Calculated results with some random noise added

Q: What does approximate DFT-HSE06 give for a Si–Mg defect pair (SiHf–MgHf) in ferroelectric orthorhombic hafnium oxide (remark: some electrons of Mg_Hf–Si_Hf(-4) may be the host's own; Mg_Hf–Si_Hf(-4) may not be converged)?
A: The pair binding energy for Mg_Hf[2−] + Si_Hf[2−] → (Mg_Hf–Si_Hf)[4−] (energy released on pairing) is -0.13 eV.